Task: estimate the ML-r2SCAN with HSE06 band edges result for C_O in Na10Si4O13 in P-1 (remark: further charges may be stable).
Answer: (+1/0) thermodynamic transition level above the valence band edge 1.99 eV